Values estimated by a neural network (not first-principles results)

With ML-r²SCAN, we obtain for orthorhombic Cu3Bi [Pmmn, #59] a mean linear thermal expansion at 300 K of 23.9 ppm/K. With ML-r²SCAN, we obtain for rhombohedral Re2Bi2S3O19 [R-3c, #167] an energy of formation of -1.46 eV/atom. With ML-r²SCAN+rVV10 with HSE06 band edges, we obtain for the hexaindium heptasulfide (001)/monoclinic gallium oxide (100) heterointerface a valence offset (film less substrate) of 2.71 eV. Calculations on monoclinic La2FeGe2 [C2/m, #12] with ML-r²SCAN yield a plasma frequency of 0.91 eV. Calculations on orthorhombic CsHoSiSe4 [P2_12_12_1, #19] (at 300 K) with ML-r²SCAN+rVV10 yield an isotopically pure lattice thermal conductivity of 0.69 W/(m K). Calculations on a Pt3Zn/silicon(001) Schottky contact with ML-r²SCAN yield an interface energy of -1.66 J/m². With ML-r²SCAN+U, we obtain for GaPaF6 [Fm-3m] a hole mass of 2.13 m_e. With ML-r²SCAN+rVV10 with HSE06 band edges, we obtain for the magnesium indium sulfide (100)/gallium antimonide (111)A heterointerface a valence offset (film less substrate) of -2.14 eV.